# Values estimated by a neural network for possibly hypothetical materials (not calculations)

ML-r²SCAN gives orthorhombic La4Ir3Cu [Pmm2] a daylight through a 10 nm film of 19.2 %.
ML-r²SCAN predicts that Ta3Be2 [I4/mmm] has a daylight through a 10 nm film of 25.9 %.
ML-r²SCAN gives tetragonal Y2NiTi3Ge4 [P-4m2] a daylight through a 10 nm film of 26.2 %.
ML-r²SCAN gives hexagonal Sc5Pt3 [P6_3/mcm] a daylight through a 10 nm film of 29.9 %.
ML-r²SCAN predicts that monoclinic Ta2Cu5Sn4AsRh3 [C2] has a daylight through a 10 nm film of 20.8 %.
ML-r²SCAN+rVV10 gives rhombohedral LiY2Zn16 [R3m] a daylight through a 10 nm film of 15.8 %.
ML-r²SCAN gives cubic PrPt2In [Fm-3m] a daylight through a 10 nm film of 47.1 %.
ML-r²SCAN predicts that hexagonal Ti4ZnBiN2 [P-6m2] has a daylight through a 10 nm film of 24.0 %.
ML-r²SCAN predicts that orthorhombic SrIrCu [Cmcm] has a daylight through a 10 nm film of 30.0 %.
ML-r²SCAN gives cubic ZrPdScIn [F-43m] a daylight through a 10 nm film of 37.0 %.
ML-r²SCAN gives Ca2PdGa3Ge4 [Immm] a daylight through a 10 nm film of 19.9 %.
ML-r²SCAN predicts that tetragonal CuGe4 [I4/mmm] has a daylight through a 10 nm film of 15.8 %.
ML-r²SCAN predicts that Zn5Al7 [C2/m] has a daylight through a 10 nm film of 8.19 %.
ML-r²SCAN predicts that Y2Pd4AlGe3 [P-4m2] has a daylight through a 10 nm film of 41.0 %.
ML-r²SCAN predicts that Nb8ZnAg4Au3 [P4mm] has a daylight through a 10 nm film of 19.1 %.
ML-r²SCAN gives tetragonal Mg5Pd4Ga [P4/mmm] a daylight through a 10 nm film of 32.7 %.
ML-r²SCAN predicts that trigonal BaYNi2Bi2 [P-3m1] has a daylight through a 10 nm film of 40.0 %.
ML-r²SCAN gives Sc2Ru3AlGe4 [P-4m2] a daylight through a 10 nm film of 28.9 %.
ML-r²SCAN+rVV10 predicts that La3P2S [P-3m1] has a daylight through a 10 nm film of 57.1 %.
ML-r²SCAN predicts that tetragonal NbIr3Al2 [P4/mmm] has a daylight through a 10 nm film of 21.6 %.
ML-r²SCAN gives ZrTi7MoN2O13 [Amm2] a daylight through a 10 nm film of 71.1 %.
ML-r²SCAN predicts that orthorhombic Yb4AlZn3In4 [P2_12_12_1] has a daylight through a 10 nm film of 19.0 %.
ML-r²SCAN+rVV10 gives orthorhombic Cs5CeO4 [Cmmm] a daylight through a 10 nm film of 97 %.
ML-r²SCAN gives tetragonal Hf2TaTe [P4/mmm] a daylight through a 10 nm film of 25.4 %.
ML-r²SCAN predicts that trigonal ZnNi2Se3 [P-3m1] has a daylight through a 10 nm film of 24.1 %.
ML-r²SCAN gives monoclinic SrZr5N6 [P2_1] a daylight through a 10 nm film of 71.9 %.
ML-r²SCAN gives HfZr5Ta6 [C2/m] a daylight through a 10 nm film of 40.0 %.
ML-r²SCAN gives Sr4H7 [P-43m] a daylight through a 10 nm film of 97 %.
ML-r²SCAN gives orthorhombic Ru3PtZn4 [Pmmm] a daylight through a 10 nm film of 29.6 %.
ML-r²SCAN predicts that hexagonal Ag2Ni3Al [P6_3/mmc] has a daylight through a 10 nm film of 30.6 %.
ML-r²SCAN gives cubic YZrIrPd [F-43m] a daylight through a 10 nm film of 41.1 %.
ML-r²SCAN gives CrNiFeRh [Pmmm] a daylight through a 10 nm film of 9.9 %.